Machine-learning estimates, not calculations

Within ML-HSE06, N substituting for O with P at a site normally held by Zr as its nearest neighbour in HfZrO4 (space group Pc) (an ordered alloy) is found to have a fixed-charge binding energy (q = 0) of 1.03 eV.

Within estimated HSE06, Y replacing a Zr atom beside substitutional Mg on the Zr sublattice in monoclinic ZrO2 is found to have a binding energy (attraction positive) for Mg_Zr(+1) + Y_Zr(0) → Mg_Zr–Y_Zr(+1) of 0.9 eV.

Within ML-estimated HSE06, the H_i defect next to interstitial K in silicon is found to have a E_B (neutral) of 1.47 eV.

Within estimated HSE06, the Mo_Al-N_As pair in zinc-blende AlAs is found to have a pair binding energy at total charge 0 of 0.55 eV.

Within surrogate HSE06, a complex of a fluorine dopant on an oxygen site and interstitial vanadium in o-hafnium oxide (space group Pca21, orthorhombic) is found to have a binding energy (positive if they attract) (F_O(-1) + vanadium_i(-2) → F_O–vanadium_i(-3)) of 0.85 eV.

An extra, interstitial O atom beside a Sc_Ga substitution in wurtzite GaN was studied in ML-HSE06, where its neutral binding energy equals 0.56 eV.

The nearest-neighbour configuration of the Li_i defect and the Be-on-Zn substitution in B4 ZnO was studied in surrogate HSE06, where its charge-neutral pair binding energy equals 0.21 eV.

Fe on Al's site next to Li on Al's site in wurtzite AlN (space group P63mc) was studied in estimated HSE06, where its binding energy associated with Fe_Al(0) + Li_Al(-1) → Fe_Al–Li_Al(-1) equals 0.36 eV.